Estimated by a model fitted to DFT

| crystal | system | theory | remark | result |
|---|---|---|---|---|
| 4H-SiC | complex of a Ge_Si substitution and substitutional tantalum on the carbon sublattice | ML-predicted HSE06 | shallow levels aren't counted | ε(0/-1) above the valence band maximum 2.99 eV |
| silicon | complex of an extra, interstitial Be atom and an extra, interstitial Si atom | ML-HSE06 | - | complex binding energy with E_F at mid-gap 1.94 eV |